{"formula": "P4/nmm ZrSiS (001)/Pca2₁ HfO₂ (210), coincidence cell 3", "xc": "ML-r2SCAN+rVV10", "dipole-induced potential shift at the interface [eV]": 0.14}
{"formula": "Pnma Ir2Si(010) on Pmn21 Cu2CdGeS4(110)", "xc": "ML-r2SCAN+rVV10", "dipole-induced potential shift at the interface [eV]": 0.53}
{"formula": "P6₃/mmc Ti (0001)/R-3m NaYS₂ (0001), coincidence cell 2", "xc": "ML-r2SCAN+rVV10", "dipole-induced potential shift at the interface [eV]": 2.57}
{"formula": "P-3m1 Sb₂Te (0001)/P2₁/c Ca₃WO₆ (001)", "xc": "ML-r2SCAN+rVV10", "dipole-induced potential shift at the interface [eV]": 1.40}
{"formula": "P63/mmc NbSe2(0001) on Pm-3m TlBr(110)", "xc": "ML-r2SCAN+rVV10", "dipole-induced potential shift at the interface [eV]": 0.15}
{"formula": "I4mm Pb2ZrTiO6(110) [perovskite (100)] on P212121 BeO2H2(001)", "xc": "ML-r2SCAN+rVV10", "dipole-induced potential shift at the interface [eV]": -0.52}
{"formula": "P2₁/m Ir₄Si₅ (001)/Pca2₁ HfO₂ (100)", "xc": "ML-r2SCAN+rVV10", "dipole-induced potential shift at the interface [eV]": 0.23}
{"formula": "Pm-3n Nb₃Sn (110)/I-42d CuGaSe₂ (110)", "xc": "ML-r2SCAN+rVV10", "dipole-induced potential shift at the interface [eV]": -1.05}
{"formula": "F-43m NbRuSb (110)/F-43m ZnTe (110)", "xc": "ML-r2SCAN+rVV10", "dipole-induced potential shift at the interface [eV]": 0.02}
{"formula": "P4/nmm LaCuOSe (101)/Pnna SnWO₄ (010)", "xc": "ML-r2SCAN+rVV10", "dipole-induced potential shift at the interface [eV]": -0.45}
{"formula": "Pnma NaMgF3(010) on Pnma GeS(100), fit 2", "xc": "ML-r2SCAN+rVV10", "dipole-induced potential shift at the interface [eV]": -0.08}
{"formula": "P6₃mc AlN (10-10)/Fddd Sc₂S₃ (001)", "xc": "ML-r2SCAN+rVV10", "dipole-induced potential shift at the interface [eV]": -0.07}